These calculated values have been blurred a little, so none is exact.

The electron barrier for a cubic LiZn(100) contact on orthorhombic CaNb$_2$O$_4$(100) (remark: this method failed a lab check: a barrier's change between two metals on one substrate), according to approximate r2SCAN+rVV10 with HSE06 band edges, is about 1.74 eV.
The approximate r²SCAN metastable transition level above valence band (0/-1) for a P-on-Si substitution in hafnon (HfSiO$_4$) is 3.77 eV.
Note that the approximate r2SCAN (Ansatz, unrelaxed, k points: 4) segregation energy from the bulk for P substituting for Si in plane 5 (site 1, 4 Si neighbors) at the a-Co$_{0.50}$Si$_{0.50}$/Si interface, sample 1 is -0.80 eV.
Approximate r²SCAN binding energy (positive if they attract) (N_O(+2) + F_i(0) → N_O–F_i(+2)) for a F interstitial defect complexed with a N-on-O substitution in baddeleyite-type HfO$_2$ (remark: N_O–F_i(+2) can rearrange into a lower defect; the host may rearrange around N_O–F_i(+2); N_O–F_i can rearrange into a lower defect; the host may rearrange around F_i(0); F_i can rearrange into a lower defect): about 2.14 eV.
For a Hf$_2$Si/Si(111) Schottky junction, with segregated Al (remark: this method failed its lab check), approximate r2SCAN with HSE06 band edges gives the hole barrier as 0.1 eV.
For a Mg-on-B substitution complexed with a Be-on-B substitution in h-BN (remark: Be_B–Mg_B(-2) has rearranged away from the named sites), the binding energy (positive if they attract) (Fermi level at mid-gap) at the approximate HSE level of theory is about 0.2 eV.
For a film of rhombohedral MgTiO$_3$(0001) on monoclinic MgGeO$_3$(110), the approximate r2SCAN+rVV10 with HSE06 band edges conduction offset (film less substrate) is 0.6 eV.
Turning to Ca(OH)$_2$/HfSeS bilayer, the approximate r2SCAN+rVV10 with HSE06 band edges electron barrier from the lower sheet into the upper amounts to about 3.3 eV.
Note that the approximate r²SCAN transition level above valence band (+3/+2) for a N vacancy complexed with a S-on-N substitution in 2H-AlN is -0.24 eV.
Q: What is the approximate r²SCAN activation energy of diffusion for diffusion of Pt-site Nb via Pt vacancies in fcc Pt (Fm$\bar{3}$m) (remark: The lowest form has the vacancy as far from the guest as the definition allows, so they may repel, and be kept together only by the definition)? A: about 3.32 eV.
The approximate HSE binding energy (positive if they attract) (Fermi level at the valence band's top) for Ga on Sn's site next to N on O's site in rutile SnO2 (P42/mnm) (remark: Ga_Sn–N_O(+4) may not be converged; N_O(+5) can rearrange into a lower defect; N_O(+5) may not be converged; the host may rearrange around N_O(+5)) is about 3.88 eV.
What does approximate HSE give for the binding energy (positive if they attract) (between neutral defects) of a Cu interstitial defect complexed with a La-on-Hf substitution in m-HfO$_2$? 4.7 eV.
